Rough figures, taken from calculations and perturbed at random

Crystal & Symmetry & System & Theory & Remark & Result \\
\hline
α-Al2O3 & - & interstitial H and Mg occupying one Al site side by side & approximate HSE06 & - & 0/-2 charge-state transition energy above the VBM 5.8 eV \\
Y3Al5O12 & Ia-3d & Ga migration by the interstitial mechanism, garnet, charge +1 & approximate r2SCAN & - & kinetic barrier to long-range diffusion (in all three dimensions) 0.97 eV \\
HfZrO4 & Pc & C_O-Sc_Hf pair, an ordered alloy & approximate HSE06 & the host may rearrange around C_O–Sc_Hf(+3); the host may rearrange around C_O(+4) & fixed-charge binding energy (q = +3) 1.24 eV \\
4H-SiC & - & complex of carbon replacing a silicon atom and a missing silicon atom & approximate HSE06 & C_Si–v_Si can rearrange into a lower defect; v_Si can rearrange into a lower defect & binding energy of the complex formed via C_Si(0) + v_Si(-1) → C_Si–v_Si(-1) 0.44 eV \\
cubic BN & - & magnesium in place of one boron atom next to a vacant nitrogen site & approximate HSE06 & v_N can rearrange into a lower defect & binding energy (positive if they attract) (Mg_B(-1) + v_N(+1) → Mg_B–v_N(0)) 3.45 eV \\
periclase (MgO) & - & Al_Mg-Al_Mg pair & approximate HSE06 & at or just beyond a band edge in HSE06 & +2/0 level relative to the VBM 7.24 eV \\
zinc-blende GaP & - & Mg_Ga-Mg_Ga pair & approximate HSE06 & - & binding energy, neutral complex from neutral partners 0.52 eV \\
wurtzite GaN & - & nearest-neighbour pair of Ca occupying one Ga site and Li substituting for Ga & approximate HSE06 & - & energy lowering upon pairing, Ca_Ga(-1) + Li_Ga(-1) → Ca_Ga–Li_Ga(-2) 0.05 eV \\
wurtzite ZnO & P63mc & In on Zn's site next to a vacancy of O & approximate HSE06 & - & binding energy with the Fermi level at the conduction band's bottom 0.59 eV \\
monoclinic HfO2 & - & W at a site normally held by Hf next to the S_O substitutional defect & approximate HSE06 & S_O–W_Hf(+8) may not be converged; the host may rearrange around S_O–W_Hf(+8); the host may rearrange around S_O(+6); S_O(+6) may not be converged; a level of S_O–W_Hf may be missing & fixed-charge binding energy for S_O(+6) + W_Hf(+2) → S_O–W_Hf(+8) -2.01 eV \\
C & - & interstitial In atom carrying total charge +1, diamond-cubic & approximate r2SCAN & In r2SCAN a form with the displaced host atom further from the guest, or the host further rearranged, lies up to 0.6 eV below the lowest compact form; At the highest saddle the closed shell isn't the lowest electronic state; If the spin changes on the way, to 2 unpaired electrons, the barrier in r2SCAN could be as low as 4.68 eV; If the spin changes on the way, to 2 unpaired electrons, the barrier in HSE06 could be as low as 4.81 eV & rate-limiting migration barrier (in all three dimensions) 4.67 eV \\
zinc-blende AlAs & - & empty Al lattice site and C substituting for As side by side & approximate HSE06 & C_As–v_Al can rearrange into a lower defect; v_Al can rearrange into a lower defect & complex binding energy with E_F at mid-gap -0.6 eV \\
hexagonal La2O3 & - & Ge on the La site paired with a La vacancy carrying total charge -2 & approximate r2SCAN & The lowest form's or the saddle's largest moves, in the smaller cell and then in HSE06, add up to over 0.8 Å, so HSE06's value is less sure & migration barrier (within the (0 0 1) plane) 1.9 eV \\
Si-I & - & C_Si substitution paired with Pt replacing a Si atom & approximate HSE06 & - & ε(0/-1) − E_V 1.26 eV \\
monoclinic ZrO2 & - & La_Zr substitutional defect and La substituting for Zr on neighbouring sites & approximate HSE06 & the host may rearrange around La_Zr–La_Zr(0) & binding energy (positive if they attract) (La_Zr(0) + La_Zr(0) → La_Zr–La_Zr(0)) 0.33 eV \\
alpha-quartz SiO2 & P3221 & Hf on Si's site next to Sn on Si's site & approximate HSE06 & - & position of the +1/0 level above the VBM 0.43 eV \\
anatase TiO2 & I41/amd & Al_Ti-Nb_Ti pair & approximate HSE06 & - & E_B (neutral) 2.94 eV \\
YF3 & - & interstitial Pd atom [0], orthorhombic & approximate r2SCAN & - & activation energy for migration (along [0 1 0]) 0.77 eV \\
zinc-blende ZnSe & - & Li on Zn's site next to Li on Zn's site & approximate HSE06 & - & binding energy, neutral complex from neutral partners 1 eV \\
bixbyite In2O3 & Ia-3 & H_i-O_i pair & approximate HSE06 & - & neutral binding energy 0.84 eV \\
InGaZnO4 & P2/m & Li on Zn's site next to Zn on Ga's site, an ordered alloy & approximate HSE06 & - & ε(+1/0) referenced to the valence band edge 0.59 eV \\
rhombohedral LaAlO3 & - & N_int [-1] & approximate r2SCAN & - & activation energy for migration (in all three dimensions) 1.24 eV \\
2H-WSe2 & P63/mmc & N_Se-V_W complex & approximate HSE06 & - & binding energy of the -1 complex 0.19 eV \\
zinc-blende BAs & - & Mg_B–V_B complex in the -4 charge state & approximate r2SCAN & The guest and the vacancy have formal charges of one sign, so they may repel, and be kept together only by the definition; The r2SCAN search in 216 sites also met a path whose top is at only about 3.3 eV; The program warned of excitonic_instability at the lowest form or on the highest hop, so an electronic state may not be the lowest; At the highest saddle the closed shell isn't the lowest electronic state; In r2SCAN a state with 2 unpaired electrons is lower at the lowest form or the saddle, and no path was calculated in it & migration barrier (in all three dimensions) 4.05 eV \\